Surrogate-model predictions

estimated r2SCAN+rVV10 run on Li(110) on TiO2(110) (brookite structure) (remark: this method failed a lab check: a work of adhesion's change between two substrates) finished: work of interfacial separation per unit area = 2.56 J/m^2
estimated r2SCAN+rVV10 run on A15 Nb3Te(100) on top of NaCl-type TbN(100) (remark: this method failed a lab check: work of separation) finished: interface separation energy = 2.52 J/m^2
estimated r2SCAN+rVV10 run on I4/mcm Cr5B3(001) on I4/mmm In(110) finished: interface separation energy = 3.16 J/m^2
estimated r2SCAN+rVV10 run on orthorhombic MgB4(001) on top of tetragonal Si3Ge(110) [diamond structure (100)] finished: interface separation energy = 2.44 J/m^2